Properties predicted by machine learning for known or invented materials (not first-principles results).

Within ML-r²SCAN+rVV10 with HSE06 band edges, AgMg(110) on In2O3(110) (bixbyite structure) is found to have an n-type Schottky barrier of -0.33 eV.
Mn6BiF12 [R-3] was studied in ML-r²SCAN (remark: without LO-TO splitting), where its highest optical phonon frequency at Γ equals 440 cm⁻¹.
La3Al on amorphous ZrO2 with 2 O/nm² between them was studied in ML-r²SCAN (remark: a learned potential made the glass), where its unrelaxed work of adhesion equals 4.04 J/m^2.
Ta2Se/1L-MoSSe (Se side down) was studied in ML-r²SCAN+rVV10 with HSE06 band edges (remark: this method failed a lab check), where its n-type Schottky barrier equals 0.41 eV.
Within ML-r²SCAN+rVV10 with HSE06 band edges, CaWO4 (001) (I4_1/a) on a HfSiO4 (101) (I4_1/amd) substrate is found to have a VBO (CaWO4 − HfSiO4) of -0.99 eV.
Within ML-r²SCAN+rVV10, amorphous Si70N25B5 at 2.387 g/cm³ (remark: a learned potential made the glass) is found to have a per-atom formation energy of -0.23 eV per atom.
the (101) orthorhombic Sn2Be3Ge4N6 surface [P2_12_12_1, No. 19] was studied in ML-RPBE, where its DFT (RPBE) adsorption energy for O* equals -0.27 eV.
orthorhombic Ni9CuMgCa4O20 [Cmm2, No. 35] was studied in ML-r²SCAN, where its B0 equals 152 GPa.
hexagonal MoSnNi2 [P-6m2, No. 187] was studied in ML-r²SCAN, where its ΔEf equals 0.01 eV per atom.
Within ML-r²SCAN+U and HSE06, monoclinic Ga2CaSi4Te12 [C2, No. 5] is found to have a static dielectric constant of 11.2.
NiIr4In5 [P4/mmm] was studied in ML-r²SCAN, where its shear modulus μ equals 66 GPa.
rhombohedral Ni4Ti3 [R-3, No. 148] was studied in ML-r²SCAN, where its ΔEf equals -0.40 eV per atom.
Within an ML model of a dielectric-dependent hybrid+SOC, the interface of LaSc0.25Lu0.75O3 with KTaO3, coherently strained to (001)-oriented Ca0.5Pb0.5HfO3 (remark: this method failed a lab check) is found to have a CBO (KTaO3 − LaSc0.25Lu0.75O3) of -3.12 eV.
the CoCl2 bilayer was studied in ML-r²SCAN+rVV10 (remark: this method failed a lab check), where its interlayer separation energy equals 0.207 J/m^2.
Cu4Au5Ga2 [C2/m] was studied in ML-r²SCAN, where its ωp equals 6.28 eV.
the (510) orthorhombic ordered Mg0.8Zn0.2Se surface [Cmc2_1, No. 36] was studied in ML-r²SCAN+rVV10, where its E_vac − E_VBM equals 6.43 eV.
Within an ML model of a dielectric-dependent hybrid+SOC, the interface of LaGaO3 with Ba0.5Sr0.5TiO3, coherently strained to (001)-oriented LaAl0.75Sc0.25O3 (remark: this method failed a lab check) is found to have a VBO (LaGaO3 − Ba0.5Sr0.5TiO3) of -0.39 eV.
Within ML-r²SCAN+rVV10, amorphous Ga2O3-SrO-HfO2 (molar ratio 43.9:37.4:18.7) (remark: a learned potential made the glass) is found to have an E of 88 GPa.
Within ML-r²SCAN, the (201) orthorhombic AlZn2Ni surface [Pmma, No. 51] is found to have a WF of 4.53 eV.
the In (101)–orthorhombic perovskite-structured NaTaO3 (120) interface was studied in ML-r²SCAN+rVV10 (remark: this method failed a lab check), where its work of separation (WoS) equals 0.38 J/m^2.
Within ML-r²SCAN+rVV10, monoclinic B2AsPS6 [P2_1, No. 4] (evaluated at temperature T = 300 K) is found to have a monoisotopic lattice thermal conductivity of 2.85 W/(m K).
Within ML-HSE06+SOC, the interface of InAs with In0.0625Al0.9375Sb, coherently strained to (110)-oriented GaSb (remark: this method failed a lab check) is found to have a CBO (In0.0625Al0.9375Sb − InAs) of 1.41 eV.
Within ML-r²SCAN with HSE06 band edges, a substitutional As atom in orthorhombic Si (silicon) [Cmcm, No. 63] (Δμ at the growth limit of lowest defect ΔHf) (remark: further charges may be stable) is found to have a formation energy (EF = Eg/2) of 0.37 eV.
the interface of β-Al0.75In0.5Ga0.75O3 with β-Al0.25Ga1.75O3, coherently strained to (001)-oriented β-In0.5Ga1.5O3 was studied in an ML model of a dielectric-dependent hybrid+SOC (remark: this method failed a lab check), where its VBO (β-Al0.75In0.5Ga0.75O3 − β-Al0.25Ga1.75O3) equals -0.03 eV.